Machine-learning estimates, not calculations

At the surrogate r2SCAN+rVV10 level, K (110)/corundum-structured Al2O3 (01−12) (remark: this method failed a lab check: a work of adhesion's change between two substrates) shows a work of separation of 0.46 J/m². At the surrogate r2SCAN+rVV10 level, P6/mmm LaCu2(10-11) on Fm-3m Au(100) shows a work of separation of 2.7 J/m². According to surrogate r2SCAN+rVV10, RuAl (110)/CaZrO3 (001) (remark: this method failed a lab check: a work of adhesion's change between two substrates) has a work of separation of 1.49 J/m². At the surrogate r2SCAN+rVV10 level, Pm-3m NbIr3(111) on P-31m PbSb2O6(11-20) (remark: this method failed a lab check: work of separation) shows a work of separation of 2.59 J/m². At the surrogate r2SCAN+rVV10 level, TmMg (100)/LaSb (100) shows a work of separation of 1.61 J/m². At the surrogate r2SCAN+rVV10 level, NaHF2 (01-12)/monoclinic HfO2 (10-1) shows a work of separation of 1.19 J/m². According to surrogate r2SCAN+rVV10, HfC (100)/NbGa3 (001) has a work of separation of 2.43 J/m². At the surrogate r2SCAN+rVV10 level, Pt (100)/BaMoO4 (101) (remark: this method failed a lab check: work of separation) shows a work of separation of 0.7 J/m². At the surrogate r2SCAN+rVV10 level, C2/m CoGe(001) on C2/m Al2O3(100) (remark: this method failed a lab check: work of separation) shows a work of separation of 1.03 J/m². According to surrogate r2SCAN+rVV10, monoclinic MoTe2 (001)/MgSe2 (110) (remark: this method failed a lab check: work of separation) has a work of separation of 0.38 J/m². At the surrogate r2SCAN+rVV10 level, Pm-3m TmAu(100) on I4/mcm Ta2Ni(110) shows a work of separation of 3.94 J/m². At the surrogate r2SCAN+rVV10 level, PtSb (10-11)/ZrSiO4 (100) (remark: this method failed a lab check: work of separation) shows a work of separation of 0.7 J/m².